Approximate values: calculated results with some random noise added.

For reference, the approximate DFT-r2SCAN metastable (−3/−2) thermodynamic transition level above the valence band edge for phosphorus replacing silicon complexed with magnesium replacing silicon in beta-Si₃N₄ is 3.2 eV.
Approximate DFT-HSE06 E_bind (energy released on pairing) for neutral defects for antimony replacing silicon complexed with boron replacing silicon in zinc blende SiGe (ordered mixed crystal) (remark: B_Si(-1) can rearrange into a lower defect): about 1.87 eV.
The value we adopt for the approximate DFT-HSE06 E_bind (energy released on pairing) for EF at midgap of a missing indium atom complexed with tin replacing indium in InGaZnO₄ (P2/m, ordered mixed crystal) is 0.67 eV.
The segregation energy from bulk Ge for the O interstitial at the interface between Ge and the Si(110) substrate (sheet concentration of 0.8×10¹⁴ atoms/cm²), according to approximate DFT-r2SCAN, is -1.6 eV.
